Estimated by a model fitted to DFT

Formula  Functional  Remark  Result
SnO (001) [P4/nmm] covered by ErAs (100) [Fm-3m]  estimated r²SCAN+rVV10  this method failed a lab check: work of separation  work of separation (WoS) 0.51 J/m2
P-3m1 Ta2C(01-11) on Pm-3m NdHg(111)  estimated r²SCAN+rVV10  -  work of separation (WoS) 2.43 J/m2
PbS (100) [Fm-3m] covered by MoO2 (001) [P4_2/mnm]  estimated r²SCAN+rVV10  this method failed a lab check: work of separation  work of separation (WoS) 0.78 J/m2
LaVO4 (001) [P2_1/c] covered by Pt3Ge2 (100) [Pnma]  estimated r²SCAN+rVV10  this method failed a lab check: work of separation  work of separation (WoS) 0.93 J/m2
I4/mmm WSi2(101) on Pnma BaBr2(001)  estimated r²SCAN+rVV10  this method failed a lab check: work of separation  work of separation (WoS) 0.44 J/m2
Li2PdO2 (001) [Immm] covered by PdHg (101) [P4/mmm]  estimated r²SCAN+rVV10  this method failed a lab check: work of separation  work of separation (WoS) 0.63 J/m2
NaNO3 (10-11) [R-3c] covered by CaPtF6 (01-12) [R-3]  estimated r²SCAN+rVV10  -  work of separation (WoS) 0.48 J/m2
Bi (0001)–B-ended YB2 (0001) (aluminium diboride structure) interface  estimated r²SCAN+rVV10  this method has passed no lab check, and failed one on pairs that react  interfacial cleavage energy 1.44 J/m2
ZnAl2Te4 (100) [I-4] covered by BiCuS2 (001) [Pnma]  estimated r²SCAN+rVV10  -  work of separation (WoS) 0.2 J/m2
P21/c Ca3WO6(001) on I4/mmm Rb2HgO2(001)  estimated r²SCAN+rVV10  -  work of separation (WoS) 0.97 J/m2
Co (0001)–Ta-ended TaB2 (0001) (aluminium diboride structure) interface  estimated r²SCAN+rVV10  this method has passed no lab check, and failed one on pairs that react  interfacial cleavage energy 5.32 J/m2
Co2FeAl (110) [Fm-3m] covered by Ta4AlC3 (0001) [P6_3/mmc]  estimated r²SCAN+rVV10  -  work of separation (WoS) 4.93 J/m2
Cu3Au (100) [Pm-3m] covered by TiRe (100) [Pm-3m]  estimated r²SCAN+rVV10  -  work of separation (WoS) 4.24 J/m2
YGe (111) [Cmcm] covered by BaAg2 (011) [Imma]  estimated r²SCAN+rVV10  -  work of separation (WoS) 1.14 J/m2
TmAu (111) [Pm-3m] covered by PtSi (011) [Pnma]  estimated r²SCAN+rVV10  -  work of separation (WoS) 3.04 J/m2
NbAs (103) [I4_1md] covered by PtTe2 (0001) [P-3m1]  estimated r²SCAN+rVV10  -  work of separation (WoS) 0.71 J/m2
NiB (111) [Cmcm] covered by Pd (110) [Fm-3m]  estimated r²SCAN+rVV10  -  work of separation (WoS) 3.71 J/m2
ZnGeO3 (0001) [R-3] covered by FeNi3 (111) [Pm-3m]  estimated r²SCAN+rVV10  this method failed a lab check: work of separation  work of separation (WoS) 1.26 J/m2
MgAu (100) [Pm-3m] covered by Cu (111) [Fm-3m]  estimated r²SCAN+rVV10  -  work of separation (WoS) 2.6 J/m2
BaSnO3 (100) [Pm-3m] covered by ZnTe (100) [F-43m]  estimated r²SCAN+rVV10  -  work of separation (WoS) 1.11 J/m2
LaOBr (001) [P4/nmm] covered by Hf3Te2 (001) [I4/mmm]  estimated r²SCAN+rVV10  this method failed a lab check: work of separation  work of separation (WoS) 0.23 J/m2
Sn (100)–CaTiO3 (100) (orthorhombic perovskite structure) interface  estimated r²SCAN+rVV10  this method failed a lab check: a work of adhesion's change between two substrates  interfacial cleavage energy 0.57 J/m2
NiSb2 (110) [Pnnm] covered by W (111) [Im-3m]  estimated r²SCAN+rVV10  -  work of separation (WoS) 3.67 J/m2
ZrTe2 (0001) [P-3m1] covered by Zr2Ni (110) [I4/mcm]  estimated r²SCAN+rVV10  -  work of separation (WoS) 1.92 J/m2